* Ru (0001)/cubic perovskite-structured KMgF3 (110) interface: ML-r2SCAN+rVV10 (remark: this method failed a lab check) work of separation 0.65 J/m²
* Os(0001) on ZnGa2O4(001) (spinel structure): ML-r2SCAN+rVV10 (remark: this method failed a lab check) work of separation 1.40 J/m²
* Pd(111) on PtSi(011) (MnP structure): ML-r2SCAN+rVV10 (remark: this method failed a lab check) work of separation 3.63 J/m²
* In(101) on HfN(110) (rock salt structure): ML-r2SCAN+rVV10 (remark: this method failed a lab check) work of separation 2.25 J/m²
* Zn (0001)/TiSi-terminated Mn5Si3-structured Ti5Si3 (10−11) interface: ML-r2SCAN+rVV10 (remark: this method failed a lab check) work of separation 2.40 J/m²
* Pt3Sn (111)/SiC (110) (zinc blende type) interface: ML-r2SCAN+rVV10 (remark: this method failed a lab check) work of separation 3.19 J/m²
* Au (111)/anti-rutile-structured Ti2N (101) interface: ML-r2SCAN+rVV10 (remark: this method failed a lab check) work of separation 3.07 J/m²
* Ni (001)/CrB-structured YSi (111) interface: ML-r2SCAN+rVV10 (remark: this method failed a lab check) work of separation 3.56 J/m²
* Sn(100) on BaO-ended BaZrO3(001) (cubic perovskite structure): ML-r2SCAN+rVV10 (remark: this method failed a lab check) work of separation 0.64 J/m²
* Ir (111)/rock salt-structured LiCl (001) interface: ML-r2SCAN+rVV10 (remark: this method failed a lab check) work of separation 0.47 J/m²
* Cd (0001)/TiO2-terminated cubic perovskite-structured SrTiO3 (001) interface: ML-r2SCAN+rVV10 (remark: this method failed a lab check) work of separation 0.66 J/m²
* Ta(110) on LaB6(111) (calcium hexaboride structure): ML-r2SCAN+rVV10 (remark: this method failed a lab check) work of separation 3.30 J/m²
* Ca (001)/orthorhombic perovskite-structured LaScO3 (100) interface: ML-r2SCAN+rVV10 (remark: this method failed a lab check) work of separation 1.12 J/m²
* Sn (100)/ZrO2 (100) (polar orthorhombic hafnia type) interface: ML-r2SCAN+rVV10 (remark: this method failed a lab check) work of separation 0.52 J/m²
* CoAl (110)/In2O3 (01−12) (corundum type) interface: ML-r2SCAN+rVV10 (remark: this method failed a lab check) work of separation 2.19 J/m²
* W (110)/rock salt-structured MgO (110) interface: ML-r2SCAN+rVV10 (remark: this method failed a lab check) work of separation 2.25 J/m²
* Au (111)/MoSi-terminated W5Si3-structured Mo5Si3 (110) interface: ML-r2SCAN+rVV10 (remark: this method failed a lab check) work of separation 3.08 J/m²
* In (101)/K2NiF4-structured Sr2TiO4 (001) interface: ML-r2SCAN+rVV10 (remark: this method failed a lab check) work of separation 0.76 J/m²
* Cu(111) on MoSi-ended Mo5Si3(110) (W5Si3 structure): ML-r2SCAN+rVV10 (remark: this method failed a lab check) work of separation 3.62 J/m²
* Pb(001) on Mo-ended MoB2(0001) (rhombohedral MoB2 structure): ML-r2SCAN+rVV10 (remark: this method failed a lab check) work of separation 2.53 J/m²
* Cd(0001) on NaTaO3(120) (orthorhombic perovskite structure): ML-r2SCAN+rVV10 (remark: this method failed a lab check) work of separation 0.35 J/m²
* Ba (110)/thortveitite-structured Y2Si2O7 (110) interface: ML-r2SCAN+rVV10 (remark: this method failed a lab check) work of separation 0.83 J/m²
* Cu (111)/fluorite-structured PbF2 (110) interface: ML-r2SCAN+rVV10 (remark: this method failed a lab check) work of separation 0.53 J/m²
* NiAl (110)/In2O3 (01−12) (corundum type) interface: ML-r2SCAN+rVV10 (remark: this method failed a lab check) work of separation 1.99 J/m²